Surrogate-model predictions

estimated HSE06 run on alpha-quartz SiO₂, Kᵢ-Kᵢ associate finished: binding energy Eb (neutral pair from neutral constituents, positive = bound) = 3.9 eV
surrogate HSE06 run on monoclinic HfO₂ (P2₁/c, no. 14), Na_Hf-Nᵢ associate (remark: shallow levels aren't counted) finished: Ec − ε(−2/−4) = 2.09 eV
estimated HSE06 run on AlN, As_N-Hf_Al associate (remark: shallow levels aren't counted) finished: ε(+1/0) − Ev = 4.57 eV
surrogate HSE06 run on GaN, Gaᵢ-Gaᵢ associate finished: binding energy Eb (Gaᵢ (q = +1) + Gaᵢ (q = +1) + 2 e⁻ → (Gaᵢ–Gaᵢ) (q = 0), positive = bound) = 1.37 eV
ML-r²SCAN run on ZnTe, migration of the antimony interstitial, q=+3 finished: migration barrier = 1.22 eV
estimated HSE06 run on alpha-CaF₂, Kᵢ-Oᵢ associate (remark: shallow levels aren't counted) finished: acceptor ionization energy (0/−1) = 4.32 eV
ML-predicted HSE06 run on 2H-MoS₂, I_S-Moᵢ associate (remark: shallow levels aren't counted) finished: ε(+2/+1) − Ev = 0.71 eV
surrogate HSE06 run on MgO (Fm-3m), Ag on Mg's site next to Zn on Mg's site (remark: shallow levels aren't counted) finished: acceptor ionization energy (0/−1) = 2.4 eV
ML-HSE06 run on bixbyite In₂O₃ (Ia3̄, no. 206), Crᵢ-Hᵢ associate finished: binding energy Eb (Crᵢ (q = +2) + Hᵢ (q = +1) → (Crᵢ–Hᵢ) (q = +3), positive = bound) = -0.45 eV
ML-predicted HSE06 run on zinc-blende ZnSe (F-43m), Si on Zn's site next to Zr on Zn's site finished: binding energy Eb (Si_Zn (q = +2) + Zr_Zn (q = +2) → (Si_Zn–Zr_Zn) (q = +4), positive = bound) = -1.29 eV
ML-predicted HSE06 run on cuprite (Cu₂O), O_Cu-W_Cu associate finished: binding energy Eb (Fermi energy at the conduction band edge, positive = bound) = 0.51 eV
ML-estimated HSE06 run on monoclinic Ga₂O₃, Cd_Ga-Sc_Ga associate finished: binding energy Eb (Fermi energy at mid-gap, positive = bound) = 0.06 eV
ML-HSE06 run on zinc-blende GaP (F-43m), Ba on Ga's site next to S on P's site finished: binding energy Eb (Ba_Ga (q = -1) + S_P (q = +1) → (Ba_Ga–S_P) (q = 0), positive = bound) = 0.82 eV
ML-estimated HSE06 run on monoclinic ZrO₂, Fe_Zr-Mo_Zr associate finished: binding energy Eb (Fe_Zr (q = -1) + Mo_Zr (q = +1) → (Fe_Zr–Mo_Zr) (q = 0), positive = bound) = 0.43 eV
surrogate HSE06 run on GaAs, F_As-Kᵢ associate (remark: shallow levels aren't counted) finished: ε(+1/−1) − Ev = 0.92 eV
ML-estimated HSE06 run on 4H-SiC (P6₃mc, no. 186), As_C-Hᵢ associate finished: binding energy Eb (As_C (q = +1) + Hᵢ (q = -1) → (As_C–Hᵢ) (q = 0), positive = bound) = 0.77 eV
ML-predicted HSE06 run on monoclinic ordered Hf₀.₅Zr₀.₅O₂ (Pc, no. 7), P_Hf-Y_Zr associate, ordered alloy phase finished: binding energy Eb (P_Hf (q = +1) + Y_Zr (q = -1) → (P_Hf–Y_Zr) (q = 0), positive = bound) = 0.52 eV
surrogate HSE06 run on C-type Sc₂O₃, Ge_Sc-Va_Sc associate (remark: shallow levels aren't counted) finished: ε(−2/−4) − Ev = 4.72 eV
surrogate r²SCAN run on α-quartz GeO₂, migration of the palladium interstitial, q=+3 finished: migration barrier = 0.75 eV
surrogate HSE06 run on C (Fd-3m), interstitial C next to interstitial vanadium (V, which isn't a vacancy) finished: binding energy Eb (Cᵢ (q = 0) + vanadiumᵢ (q = +2) → (Cᵢ–vanadiumᵢ) (q = +2), positive = bound) = 3.29 eV
estimated HSE06 run on hexagonal BN, Re_B-Crᵢ associate finished: binding energy Eb (Re_B (q = +1) + Crᵢ (q = +1) → (Re_B–Crᵢ) (q = +2), positive = bound) = 0.35 eV
estimated HSE06 run on zinc-blende Si₀.₅Ge₀.₅ (F4̄3m, no. 216), N_Ge-Sc_Si associate, ordered alloy phase finished: binding energy Eb (N_Ge (q = -1) + Sc_Si (q = -1) → (N_Ge–Sc_Si) (q = -2), positive = bound) = 0.94 eV
ML-predicted HSE06 run on bixbyite Y₂O₃, migration of the tungsten interstitial, q=+4 finished: migration barrier = 2.16 eV
surrogate HSE06 run on θ-Al₂O₃ (C2/m, no. 12), Si_Al-Liᵢ associate finished: binding energy Eb (neutral pair from neutral constituents, positive = bound) = 1.83 eV
ML-predicted HSE06 run on ordered zinc-blende In₀.₅Ga₀.₅As, migration of the iron interstitial, q=+3 finished: migration barrier = 0.84 eV
ML-HSE06 run on beta-Si₃N₄, B_Si-C_Si associate finished: binding energy Eb (B_Si (q = 0) + C_Si (q = 0) → (B_Si–C_Si) (q = 0), positive = bound) = 0.92 eV
estimated HSE06 run on antiferrodistortive SrTiO₃, Cl_O-Ti_Sr associate finished: binding energy Eb (Cl_O (q = +1) + Ti_Sr (q = 0) → (Cl_O–Ti_Sr) (q = +1), positive = bound) = 0.23 eV
ML-predicted HSE06 run on InGaZnO4 (P2/m), Sc on In's site next to Y on Zn's site, an ordered alloy finished: binding energy Eb (Fermi energy at mid-gap, positive = bound) = 0.12 eV
estimated HSE06 run on HfSiO4 (I41/amd), W on Si's site next to interstitial Fe finished: binding energy Eb (W_Si (q = 0) + Feᵢ (q = +1) → (W_Si–Feᵢ) (q = +1), positive = bound) = 0.84 eV
ML-HSE06 run on zinc-blende ZnS, Cl_S-Na_Zn associate finished: binding energy Eb (neutral pair from neutral constituents, positive = bound) = 4.24 eV
ML-HSE06 run on tetragonal ZrSiO₄ (I4₁/amd, no. 141), substitutional tungsten on the silicon site paired with an interstitial vanadium atom (remark: shallow levels aren't counted) finished: ε(+1/0) − Ev = 4.77 eV
surrogate HSE06 run on rhombohedral perovskite LaAlO₃, Hf_Al-Clᵢ associate finished: binding energy Eb (neutral pair from neutral constituents, positive = bound) = 2.67 eV